{"compound": "ordered AlSb₀.₁₂₅As₀.₈₇₅", "space_group": "F4̄3m", "method": "ML-r2SCAN", "average linear thermal expansion coefficient at 300 K [ppm/K]": 4.7}
{"compound": "Ni₅Co₈U₃", "space_group": "P4/mmm", "method": "ML-r2SCAN, quasi-harmonic to first order", "direction-averaged linear expansion coefficient αL(300 K) computed with the r2SCAN functional [ppm/K]": 12.4}
{"compound": "CuZn2AlS4", "space_group": "I-4", "method": "ML-r2SCAN, quasi-harmonic to first order", "direction-averaged linear expansion coefficient αL(300 K) computed with the r2SCAN functional [ppm/K]": 8.0}
{"compound": "Co₂Mn₃Si₃", "space_group": "P6₃/mcm", "method": "ML-r2SCAN, quasi-harmonic to first order", "direction-averaged linear expansion coefficient αL(300 K) computed with the r2SCAN functional [ppm/K]": 10.9}
{"compound": "V3S4Se2", "space_group": "C2/m", "method": "ML-r2SCAN+rVV10, quasi-harmonic to first order", "direction-averaged linear expansion coefficient αL(300 K) computed with the r2SCAN functional [ppm/K]": 15.4}
{"compound": "HfAl7", "space_group": "Im-3m", "method": "ML-r2SCAN", "average linear thermal expansion coefficient at 300 K [ppm/K]": 14.8}
{"compound": "CeAl₆Zn₂SiNi", "space_group": "I4/m", "method": "ML-r2SCAN, quasi-harmonic to first order", "direction-averaged linear expansion coefficient αL(300 K) computed with the r2SCAN functional [ppm/K]": 12.3}
{"compound": "Sc₄B₃IrC₂", "space_group": "P4/mbm", "method": "ML-r2SCAN, quasi-harmonic to first order", "direction-averaged linear expansion coefficient αL(300 K) computed with the r2SCAN functional [ppm/K]": 7.2}
{"compound": "AlZr₄Lu₂C₄", "space_group": "Cmcm", "method": "ML-r2SCAN, quasi-harmonic to first order", "direction-averaged linear expansion coefficient αL(300 K) computed with the r2SCAN functional [ppm/K]": 6.5}
{"compound": "AuY₂Ge", "space_group": "P2₁/m", "method": "ML-r2SCAN, quasi-harmonic to first order", "direction-averaged linear expansion coefficient αL(300 K) computed with the r2SCAN functional [ppm/K]": 11.5}
{"compound": "Sc₄AuC₂Bi", "space_group": "P6̄m2", "method": "ML-r2SCAN, quasi-harmonic to first order", "direction-averaged linear expansion coefficient αL(300 K) computed with the r2SCAN functional [ppm/K]": 10.7}
{"compound": "Ti7Tc2GeSe14", "space_group": "P6/mmm", "method": "ML-r2SCAN, quasi-harmonic to first order", "direction-averaged linear expansion coefficient αL(300 K) computed with the r2SCAN functional [ppm/K]": 14.2}
{"compound": "Ir₂W₆Zr₃Al", "space_group": "P3m1", "method": "ML-r2SCAN, quasi-harmonic to first order", "direction-averaged linear expansion coefficient αL(300 K) computed with the r2SCAN functional [ppm/K]": 5.6}
{"compound": "HfCdP₂", "space_group": "I4̄2d", "method": "ML-r2SCAN+rVV10", "average linear thermal expansion coefficient at 300 K [ppm/K]": 2.8}
{"compound": "V₃KO₈", "space_group": "P2₁/c", "method": "ML-r2SCAN, quasi-harmonic to first order", "direction-averaged linear expansion coefficient αL(300 K) computed with the r2SCAN functional [ppm/K]": 15.9}
{"compound": "W₄MgY₇N₁₆", "space_group": "P1̄", "method": "ML-r2SCAN, quasi-harmonic to first order", "direction-averaged linear expansion coefficient αL(300 K) computed with the r2SCAN functional [ppm/K]": 6.5}